Machine-learning estimates for possibly hypothetical materials (not calculations):

LaPt₂Y₂ (P4/mbm)
functional: ML-DFT (r2SCAN)
resistivity–mean free path product along the best axis: 15.4 ×10⁻¹⁶ Ω m²

HoInIr (P6̄2m)
functional: ML-DFT (r2SCAN)
resistivity–mean free path product along the best axis: 12.5 ×10⁻¹⁶ Ω m²

CuHf₃Y₂ (Fmmm)
functional: ML-DFT (r2SCAN)
resistivity–mean free path product along the best axis: 16.7 ×10⁻¹⁶ Ω m²

FeRh₄Sc₃ (P4/mmm)
functional: ML-DFT (r2SCAN)
resistivity–mean free path product along the best axis: 19.9 ×10⁻¹⁶ Ω m²

Al₃MnNi₂ (Cmmm)
functional: ML-DFT (r2SCAN)
resistivity–mean free path product along the best axis: 12.4 ×10⁻¹⁶ Ω m²

AsS₅Ta₄ (P4mm)
functional: ML-DFT (r2SCAN)
resistivity–mean free path product along the best axis: 16.8 ×10⁻¹⁶ Ω m²

Ag₂Au₅Pt (Pbam)
functional: ML-DFT (r2SCAN)
resistivity–mean free path product along the best axis: 11.7 ×10⁻¹⁶ Ω m²

Sc4BiP2 (I41/a)
functional: ML-r2SCAN+rVV10
resistivity–mean free path product along the best axis: 26.0 ×10⁻¹⁶ Ω m²